# Approximate values from a learned model for possibly hypothetical materials

At the ML-r2SCAN level, amorphous SiO2/HfO2 with an oxide layer of 75% Te and 25% W (remark: a learned potential made the glass; this method failed a lab check; the HfO2 is largely crystalline) shows a threshold-voltage change (ΔVTH) of -0.840 V.
At the ML-r2SCAN level, an amorphous SiO2/HfO2 stack with an oxide layer whose cations are 75% praseodymium and 25% boron (remark: a learned potential made the glass; this method failed a lab check; the HfO2 is largely crystalline) shows a threshold-voltage change (ΔVTH) of -0.509 V.
According to ML-r2SCAN, amorphous SiO2/HfO2 with an oxide layer of 75% Na and 25% Sr (remark: a learned potential made the glass; this method failed a lab check; the HfO2 is largely crystalline) has a threshold-voltage change (ΔVTH) of -1.528 V.
At the ML-r2SCAN level, an amorphous SiO2/HfO2 stack with an oxide layer whose cations are 75% aluminum and 25% molybdenum (remark: a learned potential made the glass; this method failed a lab check; the HfO2 is largely crystalline) shows a threshold-voltage change (ΔVTH) of 0.130 V.
At the ML-r2SCAN level, amorphous SiO2/HfO2 with an oxide layer of 50% Dy and 50% Ta (remark: a learned potential made the glass; this method failed a lab check; the HfO2 is largely crystalline) shows a threshold-voltage change (ΔVTH) of -0.175 V.
At the ML-r2SCAN level, an amorphous SiO2/HfO2 stack with an oxide layer whose cations are 75% phosphorus and 25% cerium (remark: a learned potential made the glass; this method failed a lab check; the HfO2 is largely crystalline) shows a threshold-voltage change (ΔVTH) of -0.635 V.
According to ML-r2SCAN, an amorphous SiO2/HfO2 stack with an oxide layer whose cations are 75% dysprosium and 25% strontium (remark: a learned potential made the glass; this method failed a lab check; the HfO2 is largely crystalline) has a threshold-voltage change (ΔVTH) of -0.622 V.
At the ML-r2SCAN level, an amorphous SiO2/HfO2 stack with an oxide layer whose cations are 50% europium and 50% rubidium (remark: a learned potential made the glass; this method failed a lab check; the HfO2 is largely crystalline) shows a threshold-voltage change (ΔVTH) of -1.302 V.
According to ML-r2SCAN, an amorphous SiO2/HfO2 stack with an oxide layer whose cations are 75% scandium and 25% germanium (remark: a learned potential made the glass; this method failed a lab check; the HfO2 is largely crystalline) has a threshold-voltage change (ΔVTH) of -0.119 V.
At the ML-r2SCAN level, an amorphous SiO2/HfO2 stack with an oxide layer whose cations are 75% ytterbium and 25% terbium (remark: a learned potential made the glass; this method failed a lab check; the HfO2 is largely crystalline) shows a threshold-voltage change (ΔVTH) of -0.306 V.
According to ML-r2SCAN, an amorphous SiO2/HfO2 stack with an oxide layer whose cations are 75% tantalum and 25% cerium (remark: a learned potential made the glass; this method failed a lab check; the HfO2 is largely crystalline) has a threshold-voltage change (ΔVTH) of -0.384 V.
At the ML-r2SCAN level, an amorphous SiO2/HfO2 stack with an oxide layer whose cations are 50% tin and 50% tungsten (remark: a learned potential made the glass; this method failed a lab check; the HfO2 is largely crystalline) shows a threshold-voltage change (ΔVTH) of -0.218 V.
At the ML-r2SCAN level, amorphous SiO2/HfO2 with an oxide layer of 50% Dy and 50% Li (remark: a learned potential made the glass; this method failed a lab check; the HfO2 is largely crystalline) shows a threshold-voltage change (ΔVTH) of -0.677 V.
According to ML-r2SCAN, amorphous SiO2/HfO2 with an oxide layer of 75% Sm and 25% Sn (remark: a learned potential made the glass; this method failed a lab check; the HfO2 is largely crystalline) has a threshold-voltage change (ΔVTH) of -0.395 V.
At the ML-r2SCAN level, an amorphous SiO2/HfO2 stack with an oxide layer whose cations are 75% uranium and 25% beryllium (remark: a learned potential made the glass; this method failed a lab check; the HfO2 is largely crystalline) shows a threshold-voltage change (ΔVTH) of -0.142 V.
According to ML-r2SCAN, an amorphous SiO2/HfO2 stack with an oxide layer whose cations are 75% gallium and 25% strontium (remark: a learned potential made the glass; this method failed a lab check; the HfO2 is largely crystalline) has a threshold-voltage change (ΔVTH) of -0.316 V.